Machine-learning estimates (not simulated directly):

ML-DFT-HSE06 predicts that glassy SiTiAlOx (Si:Ti:Al = 86:8:6) (remark: a learned potential made the glass) has a predicted gap with tail states of 5.08 eV.